Output of a DFT surrogate for materials that may not exist (not simulated directly):

| formula | symmetry | method | electronic contribution to the dielectric constant |
|---|---|---|---|
| Np1 O6 Pa1 Rb2 | P4/mmm, #123 | ML-PBEsol+U | 4.98 |